Estimates, from a fitted model

# ML-estimated band gap [electron volts]; ML-estimated Vickers hardness [GPa]; ML-estimated atomic volume [Å³]; ML-estimated Debye temperature [K]; ML-estimated enthalpy of formation from the elements [eV/atom]
Bi2Se2O, 0.64, 1.3, 24, 178, -0.65
KPb0.04Sr0.96TaS4, 2.61, 1.7, 27, 195, -1.6
Cu2MoO4, 2.44, 3.6, 13.2, 270, -1.3
Pd2GaFeO8, 0.99, 10, 10.8, 440, -1.0
K2Sr6Ge4Bi4Se21, 1.56, 1.8, 29, 189, -1.0
Na2Zn0.25Cd0.75Sn2S6, 2.72, 1.5, 26, 201, -0.8
Ba5Ca2Te2P2O18, 4.46, 5.4, 14.8, 380, -2.8
HgNi(CN)4, 3.73, 1.7, 18.9, 188, 0.41
Ba3ZrBiP3O14, 3.90, 4.3, 15.2, 344, -2.9
As0.08P0.92, 0.46, 4.1, 20, 305, -0.04
Hg0.75Cd0.25Br2, 3.29, 0.40, 32, 108, -0.70
BaLi0.6Ag1.4GeS4, 2.53, 2.5, 23, 241, -1.1
KSnAuS2.85Se0.15, 2.25, 1.0, 27, 153, -0.67
As0.4P0.6, 0.21, 3.5, 21, 266, -0.03
Cs3Ga3Ge7S20, 3.25, 3.0, 26, 233, -0.8
BaCu2GeTe4, 0.85, 2.0, 30, 193, -0.60